# Values estimated by a neural network for possibly hypothetical materials (not calculations)

interface between Cu(001) and SrMoO$_4$(001) by ML-r2SCAN+rVV10 with HSE06 band edges => Φ$_{Bn}$ 0.80 eV
interface between TiAl(101) and diamond-type C(111) by ML-r2SCAN+rVV10 with HSE06 band edges => Φ$_{Bn}$ 3.94 eV
Cu3Au(111) on MgSiN2(010) (β-NaFeO2 structure) by ML-r2SCAN+rVV10 with HSE06 band edges => Φ$_{Bn}$ 3.07 eV
interface between Sb(0001) and Ca-terminated CaSnO$_3$(010) by ML-r2SCAN+rVV10 with HSE06 band edges => Φ$_{Bn}$ 1.58 eV
interface between V(110) and LaPO$_4$(010) by ML-r2SCAN+rVV10 with HSE06 band edges => Φ$_{Bn}$ 2.82 eV
interface between Sn(100) and NaTaO$_3$(001) by ML-r2SCAN+rVV10 with HSE06 band edges => Φ$_{Bn}$ 0.07 eV
interface between CoAl(110) and HfSiO$_4$(100) by ML-r2SCAN+rVV10 with HSE06 band edges => Φ$_{Bn}$ 2.63 eV
interface between CuAu(101) and polar orthorhombic hafnia-type ZrO$_2$(210) by ML-r2SCAN+rVV10 with HSE06 band edges => Φ$_{Bn}$ 2.36 eV
interface between Hf(0001) and SrHfO$_3$(001) by ML-r2SCAN+rVV10 with HSE06 band edges => Φ$_{Bn}$ 1.05 eV
interface between Pt(001) and CeO$_2$(111) by ML-r2SCAN+rVV10 with HSE06 band edges => Φ$_{Bn}$ 0.96 eV
interface between Zn(0001) and ThO$_2$(110) by ML-r2SCAN+rVV10 with HSE06 band edges => Φ$_{Bn}$ 2.75 eV
interface between TiAl(101) and α-cristobalite-type SiO$_2$(101) by ML-r2SCAN+rVV10 with HSE06 band edges => Φ$_{Bn}$ 3.28 eV
interface between NiAl(110) and Li$_3$PO$_4$(110) by ML-r2SCAN+rVV10 with HSE06 band edges => Φ$_{Bn}$ 4.49 eV
interface between Mo(110) and YOF(0001) by ML-r2SCAN+rVV10 with HSE06 band edges => Φ$_{Bn}$ 2.55 eV
interface between CuPd(110) and CaZrO$_3$(001) by ML-r2SCAN+rVV10 with HSE06 band edges => Φ$_{Bn}$ 2.34 eV
interface between Na(110) and BaO-terminated BaZrO$_3$(001) by ML-r2SCAN+rVV10 with HSE06 band edges => Φ$_{Bn}$ 0.89 eV
interface between Mg(0001) and corundum-type In$_2$O$_3$(11−20) by ML-r2SCAN+rVV10 with HSE06 band edges => Φ$_{Bn}$ -0.74 eV
interface between Ni(111) and Y$_2$SiO$_5$(−111) by ML-r2SCAN+rVV10 with HSE06 band edges => Φ$_{Bn}$ 3.06 eV
Ag(111) on LiYF4(112) (scheelite structure) by ML-r2SCAN+rVV10 with HSE06 band edges => Φ$_{Bn}$ 4.11 eV
CuPd(110) on CaWO4(001) (scheelite structure) by ML-r2SCAN+rVV10 with HSE06 band edges => Φ$_{Bn}$ 1.49 eV
interface between NiAl(110) and La$_2$SiO$_5$(100) by ML-r2SCAN+rVV10 with HSE06 band edges => Φ$_{Bn}$ 2.45 eV
interface between Pd(001) and LiF(110) by ML-r2SCAN+rVV10 with HSE06 band edges => Φ$_{Bn}$ 6.37 eV
interface between Cu(001) and YF$_3$(111) by ML-r2SCAN+rVV10 with HSE06 band edges => Φ$_{Bn}$ 4.02 eV
interface between Cr(110) and Sr-terminated SrHfO$_3$(101) by ML-r2SCAN+rVV10 with HSE06 band edges => Φ$_{Bn}$ 1.87 eV
Mg(0001) on YVO4(110) (zircon structure) by ML-r2SCAN+rVV10 with HSE06 band edges => Φ$_{Bn}$ 0.24 eV
Ta(110) on YPO4(100) (zircon structure) by ML-r2SCAN+rVV10 with HSE06 band edges => Φ$_{Bn}$ 3.20 eV
interface between Cu(001) and Y$_2$Si$_2$O$_7$(110) by ML-r2SCAN+rVV10 with HSE06 band edges => Φ$_{Bn}$ 2.38 eV
interface between Ir(111) and BeO(11−20) by ML-r2SCAN+rVV10 with HSE06 band edges => Φ$_{Bn}$ 5.76 eV
Cu(111) on MgGa2O4(001) (spinel structure) by ML-r2SCAN+rVV10 with HSE06 band edges => Φ$_{Bn}$ 1.66 eV
interface between V(110) and BaSO$_4$(100) by ML-r2SCAN+rVV10 with HSE06 band edges => Φ$_{Bn}$ 2.54 eV
interface between Pt(001) and TiO2-terminated BaTiO$_3$(001) by ML-r2SCAN+rVV10 with HSE06 band edges => Φ$_{Bn}$ 0.52 eV
interface between Ta(110) and CaCO$_3$(10−14) by ML-r2SCAN+rVV10 with HSE06 band edges => Φ$_{Bn}$ 2.81 eV